Provenance: each value below was estimated by a machine-learned model emulating the named method, and none was calculated or measured. Some random noise has been added.

When Mo(110) in contact with CaO(110) across an interface containing Cl impurities at 3.1e14 cm⁻² (remark: not checked against measurements) is treated with surrogate r2SCAN, the relaxed work of separation is 0.2 J/m^2.
The impurity-modified work of separation obtained with surrogate r2SCAN+rVV10 for a film of Rh(111) on baddeleyite-structured ZrO2(-111) with Al impurities at 6.8e14 cm⁻² at the interface (remark: this method failed a lab check: a work of adhesion's change between two substrates) is about 1.6 J/m^2.
According to surrogate HSE06, the binding energy (positive if they attract) (between neutral defects) for the Br$_\text{O}$-Ni$_\text{i}$ complex in zircon-type HfSiO$_{4}$ equals -0.2 eV.
The table lists the surrogate r2SCAN segregation energy (dopant energy at the best interface site minus that inside the semiconductor) for a single O interstitial at the HfSn/SiGe(110) interface (remark: an idealized interface) as -1.7 eV.
The surrogate r2SCAN data give the separation energy per unit area (after relaxation, impurity kept on the side that minimizes the energy) for the interface between W(110) and ZnO(10-10) containing Al impurities at 8.0e14 cm⁻² (remark: not checked against measurements) as 2.0 J/m^2.
Going by surrogate HSE06, the binding energy (positive = bound) for neutral pair from neutral constituents for a defect pair of a Ga vacancy and a Se-on-P substitution in 3C-gallium phosphide should be about 2.5 eV.
Turning to an extra C atom between lattice sites at the boundary between Si(110) and a film of NiGe (remark: an idealized interface), the surrogate r2SCAN energy of segregation (dopant at the optimal interface site minus dopant in the semiconductor) amounts to -1.7 eV.
[surrogate r2SCAN] The work of adhesion (energy per area to part the interface into relaxed surfaces, leaving the impurity where the energy is lower) for TiAl(101) bonded to CaZrO3(001) with F at 4.3 atoms per nm² in between (remark: not checked against measurements) is 0.9 J/m^2.
In the case of a complex of one vacancy and two Sb on adjoining lattice sites in diamond cubic Si (Fd-3m) after capturing an interstitial Ta atom (remark: all defects neutral), the incremental interstitial binding energy from surrogate HSE06 is 2.93 eV.
Applied to substitutional gallium on the germanium site complexed with substitutional barium on the germanium site in zinc-blende Si0.5Ge0.5 (F-43m, modeled as an ordered alloy), surrogate HSE06 gives the binding energy Eb for neutral defects (energy cost of separating the pair) as 0.6 eV.
For a system consisting of a single Sn atom replacing Si at the interface of PdCu3 on Si(111) (remark: an idealized interface), the surrogate r2SCAN dopant segregation energy (positive if the dopant prefers the semiconductor interior to every interface site) is about -0.27 eV.
[surrogate r2SCAN+rVV10] The work of separation (relaxed separated slabs minus the joined interface, per unit area, with the impurity on its preferred side) for In(101) on LiNbO3(11-20) with H at a coverage of 1.22 ML where the two meet (remark: this method failed a lab check: a work of adhesion's change between two substrates) is 0.58 J/m^2.
The surrogate HSE06 prediction for the full dissociation energy (cost of separating the cluster into a vacancy and individual dopants, all neutral) of the dopant-decorated vacancy Zn3AlV in α-germanium is about 3.1 eV.
Here the best-site segregation energy (interface minus semiconductor interior) for the Ge_Si substitutional defect in the interfacial region of Hf2Au/Si(110) (remark: an idealized interface) is given by surrogate r2SCAN as 0.4 eV.
With surrogate HSE06, the total neutral-cluster binding energy for a dopant-vacancy complex of composition SbMg2V in diamond-cubic Ge (Fd-3m) is 4.4 eV.
For the dopant segregation energy (positive if the dopant prefers the semiconductor interior to every interface site) of a single Mo interstitial at the buried interface of ErLaO3-covered Si(100) (remark: an idealized interface; a learned potential made the glass), surrogate r2SCAN yields -4.0 eV.
